Rough figures, taken from calculations and perturbed at random

m-HfO2, Lu replacing a Hf atom next to Zr replacing a Hf atom / approximate HSE06 / position of the 0/-1 level above the VBM 0.66 eV